Surrogate-model predictions

According to ML-r²SCAN+rVV10, a film of P6₃/mmc C(0001) on F4̄3m LuNiSb(100) (remark: this method failed a lab check: work of separation) has a separation work of 0.53 J m⁻².
At the ML-r²SCAN+rVV10 level, P-421c Pd4S(110) on P63/mmc YCuO2(10-10) (remark: this method failed a lab check: work of separation) shows a separation work of 1.53 J m⁻².
At the ML-r²SCAN+rVV10 level, a film of Fm3̄m Co₂MnGe(111) on Im3̄m Nb(110) shows a separation work of 4.8 J m⁻².
At the ML-r²SCAN+rVV10 level, a film of Pm3̄m Na₃OCl(110) on F4̄3m CdSe(110) shows a separation work of 0.98 J m⁻².
According to ML-r²SCAN+rVV10, the CoAl(110)/corundum-type Al₂O₃(112̄0) interface (remark: this method failed a lab check: a work of adhesion's change between two substrates) has an ideal work of separation (W_sep) of 1.77 J m⁻².
At the ML-r²SCAN+rVV10 level, the Os(0001)/ZrN(001) interface (remark: this method has passed no lab check, and failed one on pairs that react) shows an ideal work of separation (W_sep) of 3.22 J m⁻².
According to ML-r²SCAN+rVV10, Fm-3m ScS(100) on Pnma Pt2Ge3(100) has a separation work of 1.81 J m⁻².
According to ML-r²SCAN+rVV10, the Ca(001)/VN(001) interface (remark: this method has passed no lab check, and failed one on pairs that react) has an ideal work of separation (W_sep) of 1.47 J m⁻².
At the ML-r²SCAN+rVV10 level, a film of Pm3̄m ScPd₃(100) on Cmcm NiB(010) shows a separation work of 3.33 J m⁻².
According to ML-r²SCAN+rVV10, a film of Pm3̄m SmRh(110) on P4/mbm Nb₃Si₂(100) has a separation work of 3.24 J m⁻².
At the ML-r²SCAN+rVV10 level, a film of I4/mmm Hf₃Te₂(001) on P4₂/mnm MoO₂(001) shows a separation work of 0.65 J m⁻².
At the ML-r²SCAN+rVV10 level, I-42m Cu2CdSiTe4(001) on Fm-3m MgO(100) shows a separation work of 0.51 J m⁻².
According to ML-r²SCAN+rVV10, a film of Fm3̄m Co(100) on Immm CsS(010) (remark: this method failed a lab check: work of separation) has a separation work of 1.14 J m⁻².
According to ML-r²SCAN+rVV10, a film of I4/mmm Hf₃Te₂(001) on I4/mmm NbGa₃(112) has a separation work of 0.92 J m⁻².
According to ML-r²SCAN+rVV10, a film of I4₁md TaAs(103) on Ibam Ti₆Ge₅(010) has a separation work of 2.54 J m⁻².
At the ML-r²SCAN+rVV10 level, Pm-3n V3Sn(100) on I-42m V3S(110) shows a separation work of 3.78 J m⁻².
According to ML-r²SCAN+rVV10, P4/nmm PbClF(001) on P42/mnm MgF2(100) has a separation work of 0.23 J m⁻².
According to ML-r²SCAN+rVV10, a film of Pm3̄m YbIn(110) on P6̄m2 MoP(101̄1) has a separation work of 2.78 J m⁻².
According to ML-r²SCAN+rVV10, P21/m Pt6Si5(001) on P63/mmc NiAs(10-11) has a separation work of 2.71 J m⁻².
According to ML-r²SCAN+rVV10, a film of Pm3̄m LuMg(100) on Fm3̄m K₂O(111) (remark: this method failed a lab check: work of separation) has a separation work of 1.34 J m⁻².
According to ML-r²SCAN+rVV10, a film of Pm3̄m PrHg(110) on P4̄2₁c Pd₄Se(001) has a separation work of 3.38 J m⁻².
According to ML-r²SCAN+rVV10, a film of Cmcm DyCl₃(001) on Pnma CaSnO₃(010) has a separation work of 0.37 J m⁻².
At the ML-r²SCAN+rVV10 level, a film of P6₃/mmc PdTe(101̄1) on Ibam Ba₂ZnAs₂(010) (remark: this method failed a lab check: work of separation) shows a separation work of 1.03 J m⁻².
At the ML-r²SCAN+rVV10 level, P4/nmm ZrSiSe(001) on C2221 Y3TaO7(100) (remark: this method failed a lab check: work of separation) shows a separation work of 0.42 J m⁻².
According to ML-r²SCAN+rVV10, a film of Pm3̄m ZrRu(100) on Fm3̄m Au(100) has a separation work of 3.92 J m⁻².
At the ML-r²SCAN+rVV10 level, a film of Ccce AuSn₄(001) on Cmc2₁ Ag₂GeS₃(010) (remark: this method failed a lab check: work of separation) shows a separation work of 0.77 J m⁻².
According to ML-r²SCAN+rVV10, a film of I4/mcm W₅Si₃(100) on I4/mmm NbGa₃(101) has a separation work of 3 J m⁻².
At the ML-r²SCAN+rVV10 level, a film of Im3̄m Fe(110) on P6̄m2 NbN(101̄1) shows a separation work of 3.99 J m⁻².
At the ML-r²SCAN+rVV10 level, a film of Pnma Pd₃B(001) on Pbcn BiVO₄(010) (remark: this method failed a lab check: work of separation) shows a separation work of 1.07 J m⁻².
According to ML-r²SCAN+rVV10, a film of Im3̄m Nb(100) on P6₃/mmc Os(101̄0) has a separation work of 5.59 J m⁻².
According to ML-r²SCAN+rVV10, a film of P6₃/mcm Ti₅Si₃(101̄0) on Pm3̄m K₃OI(100) (remark: this method failed a lab check: work of separation) has a separation work of 1.82 J m⁻².
At the ML-r²SCAN+rVV10 level, a film of P6₃/mmc Ti₂InN(0001) on P6/mmm NbAu₂(101̄1) shows a separation work of 4.56 J m⁻².